Estimates, from a fitted model

For each compound: ML-estimated elastic constant C11 [GPa]; ML-estimated highest phonon frequency [cm⁻¹]; ML-estimated melting point T_m [K]
TiMo intermetallic (Im-3m, cubic) is 250, 246, 2310
Sc0.95Hf0.05 is 100, 232, 1664
TiNbMo intermetallic is 260, 293, 2143
Er2Ti2S7 is 130, 388, 1535
F2 is 6.3, 1108, 78.0
Ba3Dy2S5Cl2 (I4/mmm, tetragonal) is 90, 332, 1767
Ce0.85Nd0.15Ru2Si2 (cerium neodymium ruthenium silicide) is 230, 428, 2025
thallium(III) arsenate (TlAsO4) is 140, 890, 1050
Dy0.99Tm0.01Br3 (dysprosium thulium bromide) (R-3, rhombohedral) is 36, 209, 1160
Mo3Sb5.61Te1.39 is 180, 265, 1483
Hf0.9Y0.1O1.909 (hafnium yttrium oxide) is 380, 765, 2491
CsNaHgF4 (cesium sodium mercury fluoride) is 65, 452, 815
Ni3.04Al0.88Ta0.0792Tb0.0008 intermetallic is 240, 336, 1550
Tm2Al4CuGe2 (I4/mmm) is 150, 337, 1345
C12Gd21Mn8Sn7 is 150, 508, 1642
mercury(I) hydride (HgH) is 41, 1036, 349